To the reader: each result here is what a machine-learned model estimates the named functional would give, not a calculation or measurement. Some random noise has been added.

Entry for the interface between Li(110) and TaN-terminated ε-Fe2N-structured Ta2N(-12-11) containing hydrogen at 1 monolayer coverage (remark: not checked against measurements): surrogate DFT (r2SCAN) relaxed work of adhesion = 2.0 J m⁻².
With surrogate r2SCAN+rVV10, the film-substrate work of separation (including relaxation, with the impurity remaining on the surface where it is more stable) for the Sc(0001)/sinoite-structured Si2N2O(110) interface after the addition of 12.9 atoms of boron per square nanometre (remark: this method failed its lab check) is about 2.1 J m⁻².
Surrogate DFT (r2SCAN) | the RuAl(110)/rutile-structured IrO2(110) junction incorporating 6.7 chlorine atoms per square nanometre (remark: not checked against measurements) | relaxed separation work | about 0.26 J m⁻²
Question: For Ru(0001)/rhombohedral perovskite-structured LaAlO3(10-10) with carbon impurities at 7.9e14 cm⁻² between film and substrate (remark: this method failed a lab check: a work of adhesion's change between two substrates), what is the interfacial work of separation in surrogate r2SCAN+rVV10? Answer: 1.7 J m⁻².
